Task: estimate the ML-r²SCAN+rVV10 result for Pm-3m YZn(110) on P4/nmm ThOTe(001) (remark: this method failed a lab check).
Answer: work of separation (WoS) 1.03 J/m²

Q: What does ML-r²SCAN+rVV10 with HSE06 band edges give for P-31m SrSb2O6(10-12) on Pnma GeS(001)?
A: The valence band lineup (film measured from the substrate) is -3.52 eV.

Task: estimate the ML-r²SCAN with HSE06 band edges result for a vacancy on the O sublattice in monoclinic NaPtO$_2$ [P2/m] (remark: further charges may be stable).
Answer: (0/1−) defect level above the top of the valence band 1.42 eV

Q: What does an ML model of a dielectric-dependent hybrid + spin-orbit coupling give for a β-AlGaO$_3$/β-Al$_{1.5}$In$_{0.25}$Ga$_{0.25}$O$_3$ heterostructure on a (001) β-Al$_{0.75}$In$_{0.25}$GaO$_3$ substrate (remark: this method failed a lab check)?
A: The conduction band lineup (second layer measured from the first layer) is -0.02 eV.

Q: What does ML-r²SCAN+rVV10 give for orthorhombic Sr$_2$Ta$_2$O$_7$(010) deposited on rhombohedral Sb$_2$Te$_3$(0001) (remark: this method failed a lab check)?
A: The work of separation (WoS) is 0.34 J/m².

Task: estimate the ML-r²SCAN+rVV10 with HSE06 band edges result for a Sr antisite on the Ag site in tetragonal Ag$_2$SrGeSe$_4$ [I$\bar{4}$2m] (at the defect's most favorable μ limit) (remark: further charges may be stable).
Answer: defect formation energy at mid-gap 1.53 eV

Task: estimate the ML-HSE06 on a learned potential's paths result for Si migration by the vacancy mechanism in Na2CaSiO4 [P213] (charge: 2, path: the easiest).
Answer: migration energy 2.05 eV

Q: What does ML-r2SCAN give for monoclinic Ba$_2$VPO$_7$ [P2$_1$/m] (remark: without LO-TO splitting)?
A: The highest-frequency Γ mode without LO–TO splitting is 1088 1/cm.

Q: What does ML-r2SCAN give for the Ge–Sc antisite pair in orthorhombic scandium monogermanide [Cmcm] (charge: 0)?
A: The formation energy of a close antisite pair is 4.85 eV.

Task: estimate the ML-HSE06 result for tetragonal BaNd$_2$In$_2$O$_7$(210) [P4$_2$/mnm] (from the bulk band edges) (remark: 4f levels left out).
Answer: ionisation energy 5.52 eV

Q: What does ML-r²SCAN+rVV10 give for orthorhombic MgCaTe$_2$ [Pmn2$_1$] (at a temperature of 300 K)?
A: The isotopically pure κ$_{ph}$ is 4.2 W/m-K.

Task: estimate the ML-r2SCAN result for orthorhombic ReMnGe$_6$ [Cmc2$_1$].
Answer: shear modulus of elasticity 73 GPa

Task: estimate the ML-r²SCAN+rVV10 result for monoclinic C$_{10}$H$_{10}$FN$_2$O$_2$V [C2/c].
Answer: hole effective mass 9.4 m_0

Task: estimate the ML-r²SCAN+rVV10 result for single-layer Sb$_2$Te$_3$ in contact with Zn(10$\bar{1}$0).
Answer: ideal work of separation (unrelaxed) 0.45 J/m²

Q: What does ML-r²SCAN+rVV10 give for P4/mmm MnIr(101) on P-6m2 InSe(0001) (remark: this method failed a lab check)?
A: The work of separation (WoS) is 1.01 J/m².

Task: estimate the ML-r2SCAN result for non-crystalline Ga$_{0.04}$Ge$_{0.56}$As$_{0.11}$S$_{0.29}$ (remark: a learned potential made the glass).
Answer: dielectric constant κ (static) 20.6